Neural-network predictions for real and hypothetical materials.

Crystal  Space group  System  Functional  Remark  Trap level E_t − E_v (0/-1) [eV]
CuAlO2  P6_3/mmc  N_O  ML-HSE06 hybrid DFT  further charges may be stable  0.71
Ag2Ga2SeS3  C2  Se_Ga  ML-HSE06 hybrid DFT  further charges may be stable  1.08
InMo2SbO9  C2/c  V_O  ML-HSE06 hybrid DFT  further charges may be stable  3.34
MgP2  C2/c  V_Mg  ML-HSE06 hybrid DFT  further charges may be stable  0.63